## BaZr0.25Ti0.75O3/Ba0.5Sr0.5HfO3 heterojunction, (001) orientation, at the in-plane lattice constant of KTaO3
an ML model of a dielectric-dependent hybrid + SOC results
remark: this method failed a lab check
electron barrier from the first layer into the second: 2.1 eV

## PbSnO3/LaSc0.5Lu0.5O3 heterojunction, (001) orientation, at the in-plane lattice constant of Ba0.5Sr0.5TiO3
an ML model of a dielectric-dependent hybrid + SOC results
remark: this method failed a lab check
electron barrier from the first layer into the second: 3.1 eV

## CaZrO3/PbTiO3 heterojunction, (001) orientation, at the in-plane lattice constant of SrTiO3
an ML model of a dielectric-dependent hybrid + SOC results
remark: this method failed a lab check
electron barrier from the first layer into the second: -2.3 eV

## SrGeO3/CaZrO3 heterojunction, (001) orientation, at the in-plane lattice constant of Ca0.5Pb0.5Zr0.5Hf0.5O3
an ML model of a dielectric-dependent hybrid + SOC results
remark: this method failed a lab check
electron barrier from the first layer into the second: 3.5 eV

## LaScO3/KTaO3 heterojunction, (001) orientation, at the in-plane lattice constant of BiAl0.25Sc0.75O3
an ML model of a dielectric-dependent hybrid + SOC results
remark: this method failed a lab check
electron barrier from the first layer into the second: -2.6 eV

## BiScO3/SrSnO3 heterojunction, (001) orientation, at the in-plane lattice constant of SrZr0.25Sn0.75O3
an ML model of a dielectric-dependent hybrid + SOC results
remark: this method failed a lab check
electron barrier from the first layer into the second: -0.6 eV

## β-Al1.5In0.5O3/β-Al1.25Ga0.75O3 heterojunction, (010) orientation, at the in-plane lattice constant of β-Ga2O3
an ML model of a dielectric-dependent hybrid + SOC results
remark: this method failed a lab check
electron barrier from the first layer into the second: 0.5 eV

## β-AlGaO3/β-AlIn0.5Ga0.5O3 on β-Al0.75In0.5Ga0.75O3(010)
an ML model of a dielectric-dependent hybrid + SOC results
remark: this method failed a lab check
electron barrier from the first layer into the second: -0.9 eV